Machine-learning estimates, not calculations

## Rh (100) (Fm-3m) with a LiGa (100) (Fd-3m) overlayer
ML-predicted r2SCAN+rVV10 results
work of separation: 3.76 J m-2

## AlAs (110) (F-43m) with a ZrRh₃ (110) (Pm-3m) overlayer
ML-predicted r2SCAN+rVV10 results
remark: this method failed a lab check: work of separation
work of separation: 3.37 J m-2

## F-43m CdSe(100) on P63cm YInO3(10-10)
ML-predicted r2SCAN+rVV10 results
work of separation: 1.12 J m-2

## Pbcn Mo2C(111) on P4/nmm Ba2OTe(001)
ML-predicted r2SCAN+rVV10 results
remark: this method failed a lab check: work of separation
work of separation: 1.17 J m-2

## Nb₅Te₄ (110) (I4/m) with a Co₂B (211) (I4/mcm) overlayer
ML-predicted r2SCAN+rVV10 results
work of separation: 1.89 J m-2

## GaAs (111)B (F-43m) with a HfTe₅ (010) (Cmcm) overlayer
ML-predicted r2SCAN+rVV10 results
remark: this method failed a lab check: work of separation
work of separation: 0.38 J m-2

## MgAl₂O₄ (100) (Fd-3m) with a CuAl (001) (C2/m) overlayer
ML-predicted r2SCAN+rVV10 results
remark: this method failed a lab check: work of separation
work of separation: 2.06 J m-2

## Fd-3m YNi2(110) on P-31m CdAs2O6(10-10)
ML-predicted r2SCAN+rVV10 results
remark: this method failed a lab check: work of separation
work of separation: 4.01 J m-2

## Nb₅Si₃ (100) (I4/mcm) with a TiH₂ (101) (I4/mmm) overlayer
ML-predicted r2SCAN+rVV10 results
work of separation: 2.96 J m-2

## Ni (111)/MgB-terminated aluminium diboride-structured MgB₂ (10−14) interface
ML-predicted r2SCAN+rVV10 results
remark: this method has passed no lab check, and failed one on pairs that react
work of separation: 3.34 J m-2

## GaN (11-20) (P6₃mc) with a MoS₂ (0001) (R3m) overlayer
ML-predicted r2SCAN+rVV10 results
work of separation: 0.35 J m-2

## GaAs (110) (F-43m) with a CuS₂ (100) (Pa-3) overlayer
ML-predicted r2SCAN+rVV10 results
remark: this method failed a lab check: work of separation
work of separation: 0.63 J m-2

## Rb₂O (111) (Fm-3m) with a Pt (100) (Fm-3m) overlayer
ML-predicted r2SCAN+rVV10 results
remark: this method failed a lab check: work of separation
work of separation: 0.91 J m-2

## Ca₄P₂O (110) (I4/mmm) with a MoC (10-10) (P-6m2) overlayer
ML-predicted r2SCAN+rVV10 results
remark: this method failed a lab check: work of separation
work of separation: 1.14 J m-2

## TiCoSb (110) (F-43m) with a TiN (100) (Fm-3m) overlayer
ML-predicted r2SCAN+rVV10 results
remark: this method failed a lab check: work of separation
work of separation: 1.65 J m-2

## Fm-3m BaTe(100) on P-421m AgYTe2(100)
ML-predicted r2SCAN+rVV10 results
work of separation: 0.25 J m-2

## CuZn (110)/rutile-structured ZnF₂ (110) interface
ML-predicted r2SCAN+rVV10 results
remark: this method failed a lab check: a work of adhesion's change between two substrates
work of separation: 0.6 J m-2

## I41/amd YSi2(101) on I-4 ZnGa2Se4(001)
ML-predicted r2SCAN+rVV10 results
remark: this method failed a lab check: work of separation
work of separation: 1.84 J m-2

## Pbcn W2C(010) on R-3m PtTe(0001)
ML-predicted r2SCAN+rVV10 results
work of separation: 2.19 J m-2

## Co (0001)/rock salt-structured VC (110) interface
ML-predicted r2SCAN+rVV10 results
remark: this method has passed no lab check, and failed one on pairs that react
work of separation: 4.72 J m-2

## YB₆ (111) (Pm-3m) with a ZrIr₃ (111) (Pm-3m) overlayer
ML-predicted r2SCAN+rVV10 results
work of separation: 5.12 J m-2

## Rb₂Te (111) (Fm-3m) with a V₂C (010) (Pbcn) overlayer
ML-predicted r2SCAN+rVV10 results
remark: this method failed a lab check: work of separation
work of separation: 0.97 J m-2

## I4/mmm Ba2PbO4(110) on F-43m AlSb(110)
ML-predicted r2SCAN+rVV10 results
work of separation: 1.86 J m-2

## Pm-3m TmIn3(110) on P3121 BeF2(01-11)
ML-predicted r2SCAN+rVV10 results
remark: this method failed a lab check: work of separation
work of separation: 1.04 J m-2

## NbB₂ (10-11) (P6/mmm) with a Sn (101) (I4₁/amd) overlayer
ML-predicted r2SCAN+rVV10 results
work of separation: 1.68 J m-2

## La (111)/C (111) (diamond type) interface
ML-predicted r2SCAN+rVV10 results
remark: this method failed its lab check
work of separation: 1.81 J m-2

## Pnnm CuSe2(010) on P63mc AlN(11-20)
ML-predicted r2SCAN+rVV10 results
remark: this method failed a lab check: work of separation
work of separation: 0.71 J m-2

## Ni₂B (211) (I4/mcm) with an In (110) (I4/mmm) overlayer
ML-predicted r2SCAN+rVV10 results
work of separation: 2.53 J m-2

## NaScO₂ (10-14) (R-3m) with a Ni₃B (001) (Pnma) overlayer
ML-predicted r2SCAN+rVV10 results
remark: this method failed a lab check: work of separation
work of separation: 1.43 J m-2

## LiNbO₂ (0001) (P6₃/mmc) with a C (0001) (P6₃/mmc) overlayer
ML-predicted r2SCAN+rVV10 results
remark: this method failed a lab check: work of separation
work of separation: 0.61 J m-2

## ZnPdF₆ (01-12) (R-3) with a MoO₂ (10-1) (P2₁/c) overlayer
ML-predicted r2SCAN+rVV10 results
remark: this method failed a lab check: work of separation
work of separation: 1.43 J m-2

## ScSb (100) (Fm-3m) with an Y₂C₃ (100) (I-43d) overlayer
ML-predicted r2SCAN+rVV10 results
work of separation: 1.55 J m-2